All results below come from a machine-learned surrogate that estimates what the named method would give; none is a calculation or measurement. Some random noise has been added.

The predicted relaxed adhesion energy (work per area to split the interface, minimized over which surface keeps the impurity) for Au(001) deposited over 10.8 atoms of S per square nanometre on ReB2(10-10) (rhenium diboride structure) (remark: this method has passed no lab check, and failed one on pairs that react), using estimated r2SCAN+rVV10, is 0.8 J/m².
In the case of Bi(0001) on V-ended aluminium diboride-type VB2(0001) with 5.7 Mn atoms per square nanometre between them (remark: this method has passed no lab check, and failed one on pairs that react), the work of separation (relaxed, with the impurity staying on whichever surface gives the lower energy) from estimated r2SCAN+rVV10 is about 2.0 J/m².
As for B-ended CuAl2-type Mo2B(001) covered first with 9.0 B atoms per square nanometre and then with Cd(0001) (remark: not checked against measurements), the impurity-modified work of separation with estimated r2SCAN comes out at 1.04 J/m².
This section concerns Ni(001) on TiO2-ended cubic perovskite-type SrTiO3(001) with a sheet density of 1.1e15 O atoms per cm² trapped beneath the film (remark: not checked against measurements), whose relaxed work of adhesion in estimated r2SCAN is 0.53 J/m².
We consider the Sb(0001)/B-ended aluminium diboride-type ZrB2(0001) interface after the addition of S at 11.5 atoms per nm² (remark: this method has passed no lab check, and failed one on pairs that react), for which the estimated r2SCAN+rVV10 relaxed work of separation (cost per unit area of detaching the film, with the impurity on the more favourable face) is about 0.7 J/m2.
Property: separation energy per unit area (after relaxation, impurity kept on the side that minimizes the energy); system: HfN(001) (rock salt structure) covered first with a sheet density of 1.1e15 F atoms per cm² and then with In(101) (remark: this method has passed no lab check, and failed one on pairs that react); estimated r2SCAN+rVV10 value: 0.97 J/m2.
Method: estimated r2SCAN; property: relaxed work of separation (cost per unit area of detaching the film, with the impurity on the more favourable face); structure: Mo(110) on CoSi(110) (FeSi structure) with a sheet density of 1.1e15 Mn atoms per cm² trapped beneath the film (remark: not checked against measurements); value: 4.4 J/m².
The relaxed work of separation (cost per unit area of detaching the film, with the impurity on the more favourable face) that estimated r2SCAN+rVV10 assigns to a film of Ir(001) on TiO2-ended cubic perovskite-type BaTiO3(001) with H at a dose of 1.4e15 cm^-2 at the interface (remark: this method failed a lab check: a work of adhesion's change between two substrates) is about 0.57 J/m².
[estimated r2SCAN] The work of separation (relaxed, with the impurity staying on whichever surface gives the lower energy) for a film of Cu(111) on Ni2Si(210) (Co2Si structure) with 9.7 Cl atoms per square nanometre at the interface (remark: not checked against measurements) is 0.66 J/m2.
The estimated r2SCAN number for the separation energy per unit area (after relaxation, impurity kept on the side that minimizes the energy) of a layer of Na(110) on a substrate of N-ended ε-TaN-type TaN(11-21) with S at a dose of 1.2e15 cm^-2 sandwiched between them (remark: not checked against measurements) is 0.7 J/m².
Turning to a layer of Ni(111) on a substrate of Ta-ended TaN(0001) (ε-TaN structure) with 2.9 atoms of Mg per square nanometre sandwiched between them (remark: not checked against measurements), the estimated r2SCAN relaxed separation work (lower of the values for leaving the impurity on the film or on the substrate) amounts to 4.43 J/m2.
In the estimated r2SCAN description of the AgMg(110)/N-ended Ta2N(11-21) (ε-Fe2N structure) boundary decorated with P at 9.8 atoms per nm² (remark: not checked against measurements), the work of separation after relaxation is 1.0 J/m2.
For HfO2(210) (polar orthorhombic hafnia structure) covered first with 2.6 atoms/nm² of H and then with TiAl(101) (remark: not checked against measurements), estimated r2SCAN gives the work of separation as about 1.6 J/m².
The estimated r2SCAN data give the work of separation (relaxed separated slabs minus the joined interface, per unit area, with the impurity on its preferred side) for a film of Au(111) on B-type pentoxide-type Nb2O5(111) with O at 0.36 monolayer coverage at the interface (remark: not checked against measurements) as 0.3 J/m².
Estimated r2SCAN relaxed interfacial work of separation for the interface between K(110) and tungsten carbide-type MoC(10-11) containing 10.8 atoms/nm² of Mg (remark: not checked against measurements): about 0.4 J/m2.
